Surrogate-model predictions

| Compound | Symmetry | Case | Theory | Remark | Result |
|---|---|---|---|---|---|
| diamond cubic Si | - | Siᵢ-Liᵢ associate | ML-estimated HSE06 hybrid DFT | - | binding energy (Liᵢ[+] + Siᵢ[0] → (Liᵢ–Siᵢ)[+], isolated defects minus complex) 0.66 eV |
| zinc-blende SiGe | F-43m | Fe on Si's site next to Sc on Si's site, an ordered alloy | ML-predicted HSE06 hybrid DFT | shallow levels aren't counted | trap level E_t − E_v (0/−) 0.3 eV |
| rock-salt TiC | - | vacancy-mediated Mg diffusion on the Ti sublattice | ML-predicted r2SCAN meta-GGA | - | migration barrier 5.06 eV |
| O4 Si1 Zr1 | I4₁/amd | Hf_Si-C_O associate | ML-HSE06 hybrid DFT | shallow levels aren't counted | trap depth E_c − E_t (2+/+) 3.55 eV |
| 2H-WS₂ | - | Se_S-Hf_W associate | ML-estimated HSE06 hybrid DFT | - | binding energy (Hf_W[2−] + Se_S[0] → (Hf_W–Se_S)[2−], isolated defects minus complex) -0.03 eV |
| ordered ferroelectric Hf₀.₅Zr₀.₅O₂ | - | Re interstitial migration, charge state +2 | ML-predicted r2SCAN meta-GGA | - | migration barrier 2.53 eV |
| C | Fd-3m | Ga on C's site next to interstitial K | estimated HSE06 hybrid DFT | shallow levels aren't counted | trap level E_t − E_v (+/0) 0.43 eV |
| α-quartz SiO₂ | - | Re interstitial migration, charge state +1 | estimated r2SCAN meta-GGA | - | migration barrier 1.29 eV |
| sinoite (Si₂N₂O) | - | v_N-Zn_Si associate | estimated HSE06 hybrid DFT | - | binding energy (Zn_Si[2−] + v_N[+] → (Zn_Si–v_N)[−], isolated defects minus complex) 3.53 eV |
| 2H-WSe2 | P63/mmc | Fe on W's site next to N on Se's site | surrogate HSE06 hybrid DFT | - | binding energy (E_F at the VBM, isolated defects minus complex) 0.11 eV |
| rhombohedral LaAlO₃ | - | Hᵢ-Be_Al associate | ML-HSE06 hybrid DFT | shallow levels aren't counted | trap level E_t − E_v (+/0) 0.48 eV |
| wurtzite ZnO | - | v_O-P_Zn associate | ML-HSE06 hybrid DFT | - | binding energy (P_Zn[3+] + v_O[0] → (P_Zn–v_O)[3+], isolated defects minus complex) -0.04 eV |
| θ-Al₂O₃ | - | C interstitial migration, charge state +2 | ML-r2SCAN meta-GGA | - | migration barrier 1.33 eV |
| zinc-blende ZnS | F4̄3m | Si_S-As_Zn associate | surrogate HSE06 hybrid DFT | shallow levels aren't counted | trap level E_t − E_v (−/2−) 3.32 eV |
| hexagonal La₂O₃ | P3̄m1 | Ni_La-N_O associate | ML-HSE06 hybrid DFT | - | binding energy (N_O[−] + Ni_La[−] → (N_O–Ni_La)[2−], isolated defects minus complex) 0.29 eV |
| rutile SnO₂ | - | Nb interstitial migration, charge state +5 | ML-estimated r2SCAN meta-GGA | - | migration barrier 1.14 eV |